1. TiSb(PO₄)₃ [#161]: ML-r2SCAN maximum polar LO phonon wavenumber 1277 cm^-1
2. SrB₄S₇ [#31]: ML-r²SCAN and r²SCAN+rVV10 maximum polar LO phonon wavenumber 778 cm^-1
3. Y₂TiO₅ [#15]: ML-r2SCAN maximum polar LO phonon wavenumber 808 cm^-1
4. Ba₂Cu₂CoO₂Se₂ [#139]: ML-r²SCAN and PBEsol+U maximum polar LO phonon wavenumber 473 cm^-1
5. EuClBr [#62]: ML-r²SCAN+rVV10 and HSE06 maximum polar LO phonon wavenumber 216 cm^-1
6. Sr₃Mg₂Ag₂Sb₄ [#164]: ML-r²SCAN and r²SCAN+rVV10 maximum polar LO phonon wavenumber 253 cm^-1
7. C₁₅H₁₅NO₄ [#2]: ML-r²SCAN+rVV10 and r²SCAN maximum polar LO phonon wavenumber 3342 cm^-1
8. KGdMnTe3 [Cmcm]: ML-r2SCAN maximum polar LO phonon wavenumber 209 cm^-1
9. Ba10Sb2As3Br2Cl3 [R-3m]: ML-r²SCAN+rVV10 and r²SCAN maximum polar LO phonon wavenumber 196 cm^-1
10. LiTmReO₄ [#19]: ML-r²SCAN+rVV10 and r²SCAN maximum polar LO phonon wavenumber 779 cm^-1
11. TlAsO3 [R-3]: ML-r²SCAN and r²SCAN+rVV10 maximum polar LO phonon wavenumber 744 cm^-1
12. HgAl4O7 [Pmn21]: ML-r2SCAN maximum polar LO phonon wavenumber 996 cm^-1
13. SrYAgSe₂S [#63]: ML-r2SCAN maximum polar LO phonon wavenumber 275 cm^-1
14. NbAg₆W₂O₁₀F₃ [#215]: ML-r2SCAN maximum polar LO phonon wavenumber 918 cm^-1
15. Tl2BeF4 [Pnma]: ML-r2SCAN maximum polar LO phonon wavenumber 872 cm^-1
16. Cs₂Hg₃Ti₂S₈ [#2]: ML-r²SCAN+rVV10 and r²SCAN maximum polar LO phonon wavenumber 461 cm^-1